Surrogate-model predictions

## cubic thorium mononitride (111) grown on rhombohedral silver indium oxide (01-12)
estimated r²SCAN+rVV10 results
remark: this method failed a lab check: work of separation
work of separation W_sep: 4.55 J/m²